C10H18MgN12O6 (P-1, no. 2), vacancy-mediated O self-diffusion, ion charge: -2, path: the easiest by ML-r2SCAN on a learned potential's paths -> barrier height for migration 1.12 eV
MgO6SSr2 (P21/c, no. 14), vacancy-mediated Sr self-diffusion, ion charge: 2, path: the easiest by ML-r2SCAN on a learned potential's paths -> barrier height for migration 3.15 eV
HfLiPtTl (F-43m, no. 216), vacancy-mediated Hf self-diffusion, ion charge: 2, path: the easiest by ML-HSE06 on a learned potential's paths -> barrier height for migration 2.23 eV
AsAuC (P2/m, no. 10), As(i) migration, path: the easiest by ML-r2SCAN on a learned potential's paths -> barrier height for migration 0.52 eV